However they are worded, all statements below give machine-learned estimates of the named method's results, not calculations or measurements. Some random noise has been added.

As for the S interstitial at the interface of Si (001) with an overlayer of V3Ge (remark: an idealized interface), the segregation energy (minimum dopant energy over interface sites minus its energy within the semiconductor) with ML-estimated r²SCAN comes out at -0.69 eV.
System: the Pd2Ge/Si (111) heterointerface hosting the B interstitial (remark: an idealized interface); functional: ML-estimated r²SCAN; best-site segregation energy (interface minus semiconductor interior): -2.5 eV.
The ML-estimated r²SCAN data give the bulk-to-interface segregation energy for the W interstitial placed at the a-ScTaO4-on-SiGe (001) interface (remark: an idealized interface; a learned potential made the glass) as 0.2 eV.
We consider Ni on Si (001) with Se on the Si sublattice at the interface (remark: an idealized interface), for which the ML-estimated r²SCAN interfacial segregation energy (energy at the preferred interface site, taking the semiconductor interior as zero) is about -2.1 eV.
Our ML-estimated r²SCAN estimate of the segregation energy (energy change on moving the dopant from inside the semiconductor to its most stable interface site) for interstitial F in the interfacial region of Al (fcc)/SiGe (110) (remark: an idealized interface) is -1.57 eV.
The predicted best-site segregation energy for S occupying one Si site at an interface site in the Sc5Si3/SiGe (001) stack (remark: an idealized interface), using ML-estimated r²SCAN, is -4.5 eV.
The segregation energy (energy change on moving the dopant from inside the semiconductor to its most stable interface site) that ML-estimated r²SCAN assigns to Ge on a host lattice site at the boundary between Si (001) and a film of LaZn (remark: an idealized interface) is -0.53 eV.
System: Cu at an interstitial site at the interface of a-Tm0.7Al0.3O0.91N0.39 on SiGe3 (001) (remark: an idealized interface; a learned potential made the glass); functional: ML-estimated r²SCAN; segregation energy (energy change on moving the dopant from inside the semiconductor to its most stable interface site): -1.6 eV.
Applied to Te on the Si sublattice at the ZrOs/Si (001) interface (remark: an idealized interface), ML-estimated r²SCAN gives the segregation energy (dopant energy at the best interface site minus that inside the semiconductor) as -2.2 eV.
The predicted dopant segregation energy (best interface site relative to the semiconductor interior, negative if the interface is preferred) for one Te atom in place of a host Si atom in the interfacial region of Li/SiGe (110) (remark: an idealized interface), using ML-estimated r²SCAN, is -2.8 eV.
Next is a substitutional Te atom at the plane of contact between ZrW2 and Si (001) (remark: an idealized interface), where ML-estimated r²SCAN puts the segregation energy (best interface site versus semiconductor bulk, negative values favour pile-up) at about -1.80 eV.
The ML-estimated r²SCAN functional places the segregation energy (best interface site versus semiconductor bulk, negative values favour pile-up) for an interstitial Ag atom in the interfacial region of CrGe/Si (111) (remark: an idealized interface) at -1.3 eV.
